Estimated by a model fitted to DFT

formula; theory; remark; work of separation [J/m²]
BeO(10-10) grown on monoclinic BiVO4(11-1); estimated r²SCAN+rVV10; -; 0.75
Rh(111) grown on hexagonal CdSe(11-20); estimated r²SCAN+rVV10; this method failed a lab check: work of separation; 1.66
Sn(101) grown on hexagonal La(0001); estimated r²SCAN+rVV10; -; 2.32
rhombohedral Ga2O3(01-12) grown on c-BN(100); estimated r²SCAN+rVV10; -; 3.93
Ba(110) coating on polar orthorhombic hafnia-type ZrO2(100); estimated r²SCAN+rVV10; this method failed a lab check: a work of adhesion's change between two substrates; 1.4
ScSe(100) grown on Cr5B3(001); estimated r²SCAN+rVV10; -; 2.85
MgPd(100) grown on Ti5Si4(001); estimated r²SCAN+rVV10; -; 3.71
TiN(100) grown on SrCuAs(0001); estimated r²SCAN+rVV10; this method failed a lab check: work of separation; 0.61
Fm-3m PbF2(111) on F-43m AlAs(111)B; estimated r²SCAN+rVV10; -; 0.96
Re(0001) coating on SrMoO4(112); estimated r²SCAN+rVV10; this method failed a lab check: a work of adhesion's change between two substrates; 0.83
MgO2H2(0001) grown on ε-GaSe(0001); estimated r²SCAN+rVV10; -; 0.19
Na(110) coating on Ta-terminated ε-TaN-type TaN(0001); estimated r²SCAN+rVV10; this method has passed no lab check, and failed one on pairs that react; 2.1
Nb(110) grown on BaZrO3(110); estimated r²SCAN+rVV10; this method failed a lab check: work of separation; 1.87
PrB6(111) grown on Cu2O(111); estimated r²SCAN+rVV10; this method failed a lab check: work of separation; 1.97
PtTe2(0001) grown on Al(110); estimated r²SCAN+rVV10; -; 0.79
β-W(110) grown on V2GaC(0001); estimated r²SCAN+rVV10; -; 5.47
P41212 TeO2(110) on Cmc21 Rb2Se3(110); estimated r²SCAN+rVV10; -; 0.73
VH2(111) grown on TiGe2(111); estimated r²SCAN+rVV10; -; 1.77
Pmmn RuB2(001) on Pm-3m LuPd(100); estimated r²SCAN+rVV10; -; 3.82
Ba5Nb4O15(0001) grown on Ba3Nb2O8(0001); estimated r²SCAN+rVV10; -; 1.52
ε-GaSe(0001) grown on BaO2(110); estimated r²SCAN+rVV10; -; 0.32
TaN(10-10) [P-6m2] grown on MoSe2(0001); estimated r²SCAN+rVV10; this method failed a lab check: work of separation; 0.46
PtCoO2(0001) grown on ferroelectric orthorhombic HfO2(110); estimated r²SCAN+rVV10; this method failed a lab check: work of separation; 3.37
ZrTe(10-11) grown on SiO2(001) [I-42d]; estimated r²SCAN+rVV10; this method failed a lab check: work of separation; 2.45
Co2MnAl(111) grown on Cu(110); estimated r²SCAN+rVV10; -; 3.8
PdHg(101) grown on Ti2N(110); estimated r²SCAN+rVV10; -; 3.33
Na2Se(110) grown on BaHI(001); estimated r²SCAN+rVV10; -; 0.31
Ru(10-11) grown on NiTe2(0001); estimated r²SCAN+rVV10; -; 2.45
RbAu(110) grown on Rb2O(111); estimated r²SCAN+rVV10; -; 0.32
Lu(10-11) grown on SrMg2N2(0001); estimated r²SCAN+rVV10; this method failed a lab check: work of separation; 1.95
ScAl3(111) grown on Ti6O(0001); estimated r²SCAN+rVV10; -; 3.84
Imma BaAg2(011) on Fd-3m TiW(110) [bcc (110)]; estimated r²SCAN+rVV10; -; 1.91